Estimated by a model fitted to DFT

| Compound | Method | Remark | Result |
|---|---|---|---|
| TlCl(100) [Pm-3m] covered by KLaS2(10-14) [R-3m] | ML-r2SCAN+rVV10 | - | ideal work of separation (W_sep) 0.3 J/m^2 |
| InP(100) [F-43m] covered by Cu2ZnGeTe4(100) [I-4] | ML-r2SCAN+rVV10 | - | ideal work of separation (W_sep) 1.81 J/m^2 |
| Ga(010) on Li2CO3(001) (zabuyelite structure) | ML-r2SCAN+rVV10 | this method failed a lab check: a work of adhesion's change between two substrates | separation work 0.28 J/m^2 |
| CsPbF3(100) [Pm-3m] covered by RhSi(110) [P213] | ML-r2SCAN+rVV10 | this method failed a lab check: work of separation | ideal work of separation (W_sep) 0.67 J/m^2 |
| SrSe(100) [Fm-3m] covered by V3B4(110) [Immm] | ML-r2SCAN+rVV10 | this method failed a lab check: work of separation | ideal work of separation (W_sep) 0.96 J/m^2 |
| Hf(0001)/Pd-terminated delafossite-structured PdCoO2(0001) | ML-r2SCAN+rVV10 | this method has passed no lab check, and failed one on pairs that react | separation work 6.06 J/m^2 |
| NaRhO2(10-14) [R-3m] covered by Nb2Se(001) [C2/m] | ML-r2SCAN+rVV10 | this method failed a lab check: work of separation | ideal work of separation (W_sep) 1.39 J/m^2 |
| Rh(111) [Fm-3m] covered by MoO2(100) [P21/c] | ML-r2SCAN+rVV10 | - | ideal work of separation (W_sep) 2.36 J/m^2 |